{"compound": "monoclinic dialuminum tritelluride", "space_group": "P2_1/m, monoclinic", "system": "(001) slab", "method": "ML-r2SCAN+rVV10", "specific surface energy [J m-2]": 0.13}
{"compound": "orthorhombic Sc5Sn2Ge2", "space_group": "Cmce, orthorhombic", "system": "(100) slab", "method": "ML-r2SCAN", "specific surface energy [J m-2]": 1.02}
{"compound": "rhombohedral Pd2Te3", "space_group": "R-3m, rhombohedral", "system": "(01-18) slab", "method": "ML-r2SCAN", "specific surface energy [J m-2]": 0.40}
{"compound": "orthorhombic Hf2TiN", "space_group": "Immm, orthorhombic", "system": "(010) slab", "method": "ML-r2SCAN", "specific surface energy [J m-2]": 2.01}
{"compound": "trigonal AlCrCuO4", "space_group": "P3m1, trigonal", "system": "(0001) slab", "method": "ML-r2SCAN+rVV10", "specific surface energy [J m-2]": 1.60}
{"compound": "tetragonal TiVAl6", "space_group": "P4/mmm, tetragonal", "system": "(110) slab", "method": "ML-r2SCAN", "specific surface energy [J m-2]": 1.80}
{"compound": "orthorhombic LiSc7V7O28(ClO4)", "space_group": "Fmm2, orthorhombic", "system": "(131) slab", "method": "ML-r2SCAN", "specific surface energy [J m-2]": 0.67}
{"compound": "orthorhombic CaPt5In", "space_group": "Pnma, orthorhombic", "system": "(001) slab", "method": "ML-r2SCAN", "specific surface energy [J m-2]": 1.37}
{"compound": "tetragonal V3Si9Tc12Ge2Au2", "space_group": "P-4m2, tetragonal", "system": "(201) slab", "method": "ML-r2SCAN", "specific surface energy [J m-2]": 2.02}
{"compound": "BaTh2H6", "space_group": "P4/nmm", "system": "(201) surface", "method": "ML-r2SCAN", "specific surface energy [J m-2]": 0.78}
{"compound": "Ga2Ag7In12", "space_group": "P-6", "system": "(12-31) surface", "method": "ML-r2SCAN", "specific surface energy [J m-2]": 0.52}
{"compound": "tetragonal CaMn4Au2", "space_group": "P4_2/mnm, tetragonal", "system": "(001) slab", "method": "ML-r2SCAN", "specific surface energy [J m-2]": 1.28}
{"compound": "tetragonal TaIr3Pd2", "space_group": "P4mm, tetragonal", "system": "(001) slab", "method": "ML-r2SCAN", "specific surface energy [J m-2]": 1.76}
{"compound": "triclinic Ge3TeO8", "space_group": "P-1, triclinic", "system": "(100) slab", "method": "ML-r2SCAN", "specific surface energy [J m-2]": 0.41}
{"compound": "monoclinic strontium titanium trioxide", "space_group": "C2/c, monoclinic", "system": "(001) slab", "method": "ML-r2SCAN", "specific surface energy [J m-2]": 0.79}
{"compound": "Zn4Se3S", "space_group": "Pmc21", "system": "(110) surface", "method": "ML-r2SCAN", "specific surface energy [J m-2]": 0.38}
{"compound": "MgTa3N4", "space_group": "P63/mmc", "system": "(21-30) surface", "method": "ML-r2SCAN", "specific surface energy [J m-2]": 2.59}
{"compound": "orthorhombic CaLaScPtN6", "space_group": "Cmcm, orthorhombic", "system": "(130) slab", "method": "ML-r2SCAN", "specific surface energy [J m-2]": 0.77}
{"compound": "Ag2SbAsSe4", "space_group": "Imma", "system": "(011) surface", "method": "ML-r2SCAN+rVV10", "specific surface energy [J m-2]": 0.42}
{"compound": "Nb3Ir", "space_group": "P42/n", "system": "(101) surface", "method": "ML-r2SCAN", "specific surface energy [J m-2]": 2.74}
{"compound": "orthorhombic PbPt35S36", "space_group": "Pmm2, orthorhombic", "system": "(113) slab", "method": "ML-r2SCAN", "specific surface energy [J m-2]": 1.10}
{"compound": "cubic Ta7Mo24Pt", "space_group": "Fm-3m, cubic", "system": "(210) slab", "method": "ML-PBEsol", "specific surface energy [J m-2]": 3.39}
{"compound": "triclinic La5Al5O16", "space_group": "P1, triclinic", "system": "(011) slab", "method": "ML-r2SCAN", "specific surface energy [J m-2]": 1.38}
{"compound": "monoclinic Li2PbSiSe4", "space_group": "Cm, monoclinic", "system": "(111) slab", "method": "ML-r2SCAN+rVV10", "specific surface energy [J m-2]": 0.41}
{"compound": "MoCo12", "space_group": "I4/mmm", "system": "(100) surface", "method": "ML-r2SCAN", "specific surface energy [J m-2]": 2.52}
{"compound": "As5Zr4N10", "space_group": "C2/m", "system": "(001) surface", "method": "ML-r2SCAN", "specific surface energy [J m-2]": 0.13}
{"compound": "orthorhombic Ca5Sm2Rh", "space_group": "Cmcm, orthorhombic", "system": "(132) slab", "method": "ML-r2SCAN", "specific surface energy [J m-2]": 0.56}
{"compound": "tetragonal BaRhPdInAu", "space_group": "P4/nmm, tetragonal", "system": "(112) slab", "method": "ML-r2SCAN", "specific surface energy [J m-2]": 0.84}
{"compound": "hexagonal Sc7As8O3", "space_group": "P-6m2, hexagonal", "system": "(0001) slab", "method": "ML-r2SCAN", "specific surface energy [J m-2]": 0.45}
{"compound": "tetragonal MoZn3", "space_group": "I4/mmm, tetragonal", "system": "(112) slab", "method": "ML-r2SCAN", "specific surface energy [J m-2]": 1.77}
{"compound": "MoPt8", "space_group": "I4/mmm", "system": "(110) surface", "method": "ML-PBEsol", "specific surface energy [J m-2]": 1.98}
{"compound": "Y2Pd3Ga5", "space_group": "Cmc21", "system": "(010) surface", "method": "ML-r2SCAN", "specific surface energy [J m-2]": 1.22}